ML estimates for materials that may not exist (not calculations):

ML-r2SCAN+rVV10 with HSE06 band edges run on cubic Ar(100)/hexagonal ZnO(10-10) heterointerface finished: band offset VBM(Ar) − VBM(ZnO) = -4.40 eV
ML-r2SCAN+rVV10 with HSE06 band edges run on cubic BaTe(100)/pyrite-type RuSe2(100) heterointerface finished: band offset VBM(BaTe) − VBM(RuSe2) = 0.17 eV
ML-r2SCAN+rVV10 with HSE06 band edges run on hexagonal BN(0001)/rhombohedral Bi2Se3(0001) heterointerface finished: band offset VBM(BN) − VBM(Bi2Se3) = -0.86 eV
ML-r2SCAN+rVV10 with HSE06 band edges run on orthorhombic GeS(001)/rhombohedral GeSb2Te4(0001) heterointerface finished: band offset VBM(GeS) − VBM(GeSb2Te4) = -0.37 eV
ML-r2SCAN+rVV10 with HSE06 band edges run on orthorhombic LaScO3(001)/cubic YNiBi(110) heterointerface finished: band offset VBM(LaScO3) − VBM(YNiBi) = -3.93 eV
ML-r2SCAN+rVV10 with HSE06 band edges run on Fd-3m Gd2Ti2O7(100) on Amm2 BaTiO3(100) (remark: 4f levels left out) finished: band offset VBM(Gd2Ti2O7) − VBM(BaTiO3) = -0.36 eV
ML-r2SCAN+rVV10 with HSE06 band edges run on HfO2(010) [Pbca]/chalcopyrite MgGeAs2(100) heterointerface finished: band offset VBM(HfO2) − VBM(MgGeAs2) = -4.01 eV
ML-r2SCAN+rVV10 with HSE06 band edges run on orthorhombic InGaN2(010) [wurtzite (10-10)]/rhombohedral ZnPdF6(01-12) heterointerface finished: band offset VBM(InGaN2) − VBM(ZnPdF6) = 2.39 eV
ML-r2SCAN+rVV10 with HSE06 band edges run on cubic AgSbF6(110)/orthorhombic GdAlO3(110) heterointerface (remark: 4f levels left out) finished: band offset VBM(AgSbF6) − VBM(GdAlO3) = -0.73 eV
ML-r2SCAN+rVV10 with HSE06 band edges run on X1-La2SiO5(010)/hexagonal ZnO(11-20) heterointerface finished: band offset VBM(La2SiO5) − VBM(ZnO) = -0.40 eV
ML-r2SCAN+rVV10 with HSE06 band edges run on rhombohedral CsGeI3(11-20)/orthorhombic Rb2S5(001) heterointerface finished: band offset VBM(CsGeI3) − VBM(Rb2S5) = 0.30 eV
ML-r2SCAN+rVV10 with HSE06 band edges run on chalcopyrite CuBS2(101)/trigonal ZrS2(0001) heterointerface finished: band offset VBM(CuBS2) − VBM(ZrS2) = 0.76 eV